Learned estimates of DFT results (not simulated directly).

Task: estimate the ML-HSE06+SOC result for the interface of Zn0.8125Mg0.1875Se with Si0.59375Ge0.40625, strained to InP (001) (remark: this method failed a lab check).
Answer: valence band offset ΔEv (positive if lower in Si0.59375Ge0.40625) -1.24 eV

Task: estimate the ML-HSE06+SOC result for the interface of Zn0.4375Cd0.5625Se with InAs, strained to InAs0.0625P0.9375 (110) (remark: this method failed a lab check).
Answer: valence band offset ΔEv (positive if lower in InAs) -1.03 eV

Q: What does ML-HSE06+SOC give for the interface of AlAs0.0625P0.9375 with In0.5Al0.5P, strained to Ge (110) (remark: this method failed a lab check)?
A: The valence band offset ΔEv (positive if lower in In0.5Al0.5P) is -0.12 eV.

Q: What does ML-HSE06+SOC give for the interface of Si0.8125Ge0.1875 with Si0.25Ge0.75, strained to Si0.25Ge0.75 (001) (remark: this method failed a lab check)?
A: The valence band offset ΔEv (positive if lower in Si0.25Ge0.75) is -0.31 eV.